Surrogate-model predictions

Calculations on a Pm3̄m CsBr (110)/P2₁/m TiS₃ (101̄) stack with estimated r2SCAN+rVV10 yield an interfacial work of separation of 0.28 J/m^2.

With estimated r2SCAN+rVV10, we obtain for a Fd3̄m HfMo₂ (110)/R3̄m CdCN₂ (112̄0) stack (remark: this method failed a lab check: work of separation) an interfacial work of separation of 2.38 J/m^2.

Calculations on a Pnnm Ti₂Se (010)/Fm3̄m TiN (100) stack with estimated r2SCAN+rVV10 yield an interfacial work of separation of 1.92 J/m^2.

Calculations on a Pm3̄m YPt₃ (110)/Pm3̄m LiTl (100) stack with estimated r2SCAN+rVV10 yield an interfacial work of separation of 3.03 J/m^2.